Surrogate-model predictions

baddeleyite-type HfO2, In-Fe pair (In_Hf–Fe_Hf) by estimated HSE (remark: shallow levels aren't counted) → double acceptor level (-/2-) above Ev 1.43 eV
GaN, defect pair of a vanadium interstitial defect and a C interstitial defect by ML-HSE → E_bind for C_i^0 + vanadium_i^+ ⇌ (C_i–vanadium_i)^+ (energy cost of separating the pair) 2.11 eV
α-quartz SiO2 in P3221, #154, Sn-Na pair (Sn_Si–Na_Si) by ML-estimated HSE (remark: shallow levels aren't counted) → double acceptor level (-/2-) above Ev 3.73 eV
4H-SiC, Li-O pair (Li_i–O_C) by ML-HSE → E_bind for Fermi level at the valence band maximum (energy cost of separating the pair) -0.86 eV